Machine-learning estimates, not calculations

Crystal & Space group & Case & Method & Remark & Result \\
\hline
β-trisilicon tetranitride & - & Zr$_{Si}$–Fe$_{Si}$ & ML-predicted HSE & shallow levels aren't counted & E(0/+) - E$_{VBM}$ 0.26 eV \\
m-hafnium(IV) oxide & - & Si$_{O}$–Ba$_{Hf}$ & ML-predicted HSE & shallow levels aren't counted & E(2+/4+) - E$_{VBM}$ 2.39 eV \\
hexagonal lanthanum sesquioxide & - & K$_{i}$–Nb$_{La}$ & ML-estimated HSE & shallow levels aren't counted & E(0/+) - E$_{VBM}$ 4.75 eV \\
h-boron nitride & - & C$_{B}$–As$_{B}$ & ML-HSE & shallow levels aren't counted & E(2+/3+) - E$_{VBM}$ 0.89 eV \\
rhombohedral lanthanum aluminium oxide & - & V$_{La}$–As$_{O}$ & ML-estimated HSE & shallow levels aren't counted & E(2+/4+) - E$_{VBM}$ 1.21 eV \\
wurtzite AlN & P63mc & Lu on Al's site next to interstitial H & surrogate HSE & shallow levels aren't counted & E(−/+) - E$_{VBM}$ 3.3 eV \\
CuAu-I ordered In$_{0.5}$Ga$_{0.5}$As & - & V$_{In}$–Al$_{Ga}$, ordered alloy structure & estimated HSE & shallow levels aren't counted & acceptor ionization energy (−/0) 0.13 eV \\
2H-moly disulfide & P6$_{3}$/mmc & Cu$_{i}$–Si$_{Mo}$ & surrogate HSE & shallow levels aren't counted & acceptor ionization energy (−/0) 0.18 eV \\